Surrogate-model predictions

At the ML-r2SCAN+rVV10 level, Pnma SrHfO3(001) with a Pnma SrNbO3(010) overlayer (remark: this method failed a lab check: work of separation) shows a work of separation of 1.4 J/m².
According to ML-r2SCAN+rVV10, R-3m Th3N4(0001) with a Fm-3m Rh(100) overlayer (remark: this method failed a lab check: work of separation) has a work of separation of 2.5 J/m².
According to ML-r2SCAN+rVV10, Pm-3m Ni3Ge(110) with a Fddd TiGe2(001) overlayer has a work of separation of 4.3 J/m².
According to ML-r2SCAN+rVV10, P63/mmc Co(0001) on Pmmn Cu3Al(021) has a work of separation of 3.8 J/m².
At the ML-r2SCAN+rVV10 level, Zn(0001) on Al-ended Nb2AlC(0001) (211 MAX structure) (remark: this method has passed no lab check, and failed one on pairs that react) shows a work of separation of 1.8 J/m².
At the ML-r2SCAN+rVV10 level, I4/mmm Ba4Sb2O(001) with a P-1 HfZrO4(001) [baddeleyite (001)] overlayer shows a work of separation of 1 J/m².
According to ML-r2SCAN+rVV10, P63/mmc Dy(10-11) with a P63/mmc NiSb(10-11) overlayer has a work of separation of 3.1 J/m².
At the ML-r2SCAN+rVV10 level, Immm V3B4(110) with a Pm-3m NbO(100) overlayer shows a work of separation of 5 J/m².
According to ML-r2SCAN+rVV10, Fm-3m AcH2(111) on F-43m InAs(111)A (remark: this method failed a lab check: work of separation) has a work of separation of 1.3 J/m².
At the ML-r2SCAN+rVV10 level, I4/mmm Gd2BiO2(101) with a Pm-3m TmTl(111) overlayer shows a work of separation of 1.9 J/m².
According to ML-r2SCAN+rVV10, Pm-3m LaZn(100) with a Pnma PtSi(100) overlayer has a work of separation of 3.4 J/m².
According to ML-r2SCAN+rVV10, P-4m2 HgCdTe2(112) [zincblende (110)] with a Fm-3m Rh2P(110) overlayer (remark: this method failed a lab check: work of separation) has a work of separation of 1.5 J/m².
At the ML-r2SCAN+rVV10 level, Cmcm YSi(010) on P41212 Ti5Si4(100) shows a work of separation of 2.2 J/m².
According to ML-r2SCAN+rVV10, R-3 In6WO12(0001) with a P-6m2 WN(0001) overlayer (remark: this method failed a lab check: work of separation) has a work of separation of 2.8 J/m².
According to ML-r2SCAN+rVV10, Cmcm TiSi2(021) with a P63/mmc Tb(0001) overlayer has a work of separation of 3.4 J/m².
At the ML-r2SCAN+rVV10 level, Pbam Ru5Si3(010) on I4/mmm Gd2BiO2(001) shows a work of separation of 3.2 J/m².
According to ML-r2SCAN+rVV10, P4/mbm V3B2(201) with a P6/mmm LaGa2(10-11) overlayer has a work of separation of 2.7 J/m².
According to ML-r2SCAN+rVV10, R-3m HgIn(11-20) on Pnma Ir3Si4(100) has a work of separation of 2 J/m².
At the ML-r2SCAN+rVV10 level, P63/mcm Y5Si3(10-10) with a P-3m1 Sc2C(0001) overlayer shows a work of separation of 2.6 J/m².
According to ML-r2SCAN+rVV10, P213 RuSi(100) with a Fm-3m PbTe(110) overlayer has a work of separation of 1.3 J/m².
According to ML-r2SCAN+rVV10, Fm-3m PtIn2(111) on P6/mmm ThNi2(0001) has a work of separation of 2.6 J/m².
According to ML-r2SCAN+rVV10, P4/nmm ThOTe(001) with a Pm-3n Cr3Si(100) overlayer (remark: this method failed a lab check: work of separation) has a work of separation of 1.1 J/m².
At the ML-r2SCAN+rVV10 level, P4/nmm LaSF(001) with an I41/amd YSi2(001) overlayer (remark: this method failed a lab check: work of separation) shows a work of separation of 1 J/m².
According to ML-r2SCAN+rVV10, Fm-3m Cu(100) on P-4m2 HgCdTe2(001) [zincblende (100)] (remark: this method failed a lab check: work of separation) has a work of separation of 1.2 J/m².
At the ML-r2SCAN+rVV10 level, Fd-3m Ge(110) with a P-3m1 Ba5Nb4O15(0001) overlayer shows a work of separation of 0.4 J/m².
At the ML-r2SCAN+rVV10 level, Fm-3m ZrB12(100) on P4/nmm SmSF(001) (remark: this method failed a lab check: work of separation) shows a work of separation of 1.5 J/m².
According to ML-r2SCAN+rVV10, I4/mmm SrGa4(103) with a R-3 Mo3Te4(01-12) overlayer has a work of separation of 0.7 J/m².
At the ML-r2SCAN+rVV10 level, P63/mmc AlTi4N3(0001) with a P6/mmm LaGa2(0001) overlayer shows a work of separation of 3.6 J/m².
According to ML-r2SCAN+rVV10, P-42m AgIn5Se8(001) on Fd-3m Ge(100) has a work of separation of 0.5 J/m².
At the ML-r2SCAN+rVV10 level, P63/mmc BaAgP(10-10) with a P42/mnm MgF2(100) overlayer shows a work of separation of 0.3 J/m².
According to ML-r2SCAN+rVV10, Fm-3m PbSe(111) with a Pm-3m TiIr3(100) overlayer (remark: this method failed a lab check: work of separation) has a work of separation of 1.7 J/m².
At the ML-r2SCAN+rVV10 level, R-3m KBiS2(11-20) with a R-3m NaHoS2(0001) overlayer shows a work of separation of 0.5 J/m².